Estimates only: a machine-learned model predicted what each named method would give, and no value below is a calculation or measurement. Some random noise has been added.

If surrogate r2SCAN is used for a film of nickel (111) on zirconia (100) (polar orthorhombic hafnia structure) with boron at 1/3 monolayer coverage at the interface (remark: not checked against measurements), the resulting relaxed work of separation is 1.6 J m⁻².
For the interfacial work of separation (both surfaces relaxed, impurity retained by the one that binds it more strongly) for tungsten (110) in contact with zirconium carbide (001) (rock salt structure) across an interface containing 2.3 carbon atoms per square nanometre (remark: not checked against measurements), the surrogate r2SCAN value is 3.34 J m⁻².
System: the silver (111)/Ta-terminated tantalum diboride (0001) (aluminium diboride structure) boundary decorated with a sheet density of 1.2e15 chlorine atoms per cm² (remark: this method has passed no lab check, and failed one on pairs that react); functional: surrogate r2SCAN+rVV10; relaxed work of separation (cost per unit area of detaching the film, with the impurity on the more favourable face): 0.45 J m⁻².
In the case of titanium nitride (001) in contact with Si-terminated trivanadium silicide (111) (A15 structure) across an interface containing titanium at a dose of 1.2e15 cm^-2 (remark: this method has passed no lab check, and failed one on pairs that react), the relaxed work of adhesion from surrogate r2SCAN+rVV10 is 3.14 J m⁻².
This section concerns a layer of palladium (111) on a substrate of hafnium oxide (101) (tetragonal zirconia structure) with 4.5 atoms of zirconium per square nanometre sandwiched between them (remark: this method failed a lab check: a work of adhesion's change between two substrates), whose relaxed work of separation (impurity left on the energetically preferred surface) in surrogate r2SCAN+rVV10 is 1.9 J m⁻².
For tantalum (110) on yttrium tantalate (010) (M′-fergusonite structure) with sulfur at 0.43 monolayer coverage where the two meet (remark: not checked against measurements), surrogate r2SCAN gives the work of separation after relaxation as 0.0 J m⁻².
According to surrogate r2SCAN+rVV10, the relaxed work of separation for hafnium carbide (001) (rock salt structure) covered first with nitrogen at a coverage of 0.30 ML and then with titanium nitride (001) (remark: this method has passed no lab check, and failed one on pairs that react) equals 2.3 J m⁻².
When antimony (0001) in contact with strontium fluoride (111) (fluorite structure) across an interface containing 3.1e14 nitrogen atoms per square centimetre (remark: this method failed a lab check: a work of adhesion's change between two substrates) is treated with surrogate r2SCAN+rVV10, the work of adhesion (energy per area to part the interface into relaxed surfaces, leaving the impurity where the energy is lower) is 0.18 J m⁻².
The surrogate r2SCAN+rVV10 prediction for the work of separation (relaxed separated slabs minus the joined interface, per unit area, with the impurity on its preferred side) of the potassium (110)/C-terminated ditungsten carbide (110) (ζ-Fe2N structure) junction incorporating silicon at a dose of 3.3e14 cm^-2 (remark: this method has passed no lab check, and failed one on pairs that react) is about 1.6 J m⁻².
With surrogate r2SCAN+rVV10, the relaxed separation work for a layer of ruthenium (0001) on a substrate of hafnium oxide (001) (tetragonal zirconia structure) with carbon at an areal density of 9.2 nm^-2 sandwiched between them (remark: this method failed a lab check: a work of adhesion's change between two substrates) is 1.38 J m⁻².
Surrogate r2SCAN+rVV10 predicts the relaxed interfacial work of separation for gold (001) deposited over hydrogen at a coverage of 0.75 ML on sodium chloride (110) (rock salt structure) (remark: this method failed a lab check: a work of adhesion's change between two substrates) to be about 0.39 J m⁻².
